Learned estimates of DFT results for possibly hypothetical materials (not simulated directly).

orthorhombic titanium digermanide (111)/tetragonal InGaSb₂(112) [zincblende (110)], lattice match 3; ML-r2SCAN+rVV10 (remark: this method failed a lab check); work of separation: 0.87 J m-2
orthorhombic dicobalt silicide (100)/β-FeSi₂(010); ML-r2SCAN+rVV10 (remark: this method failed a lab check); work of separation: 4.92 J m-2
cubic tin telluride (100)/tetragonal lanthanum copper oxysulfide (102); ML-r2SCAN+rVV10 (remark: this method failed a lab check); work of separation: 0.65 J m-2
hexagonal BaAgSb(101̄2)/orthorhombic antimony trisulfide (100); ML-r2SCAN+rVV10 (remark: this method failed a lab check); work of separation: 0.67 J m-2
tetragonal niobium arsenide (001)/hexagonal lanthanum(0001); ML-r2SCAN+rVV10 (remark: this method failed a lab check); work of separation: 3.17 J m-2
Im-3 IrAs3(110) on Fm-3m K2O(110); ML-r2SCAN+rVV10 (remark: this method failed a lab check); work of separation: 1.53 J m-2
δ-NbN(100)/hexagonal titanium(0001), lattice match 4; ML-r2SCAN+rVV10 (remark: this method failed a lab check); work of separation: 4.11 J m-2
monoclinic arsenic triselenide (010)/tetragonal tellurium dioxide (110); ML-r2SCAN+rVV10 (remark: this method failed a lab check); work of separation: 0.27 J m-2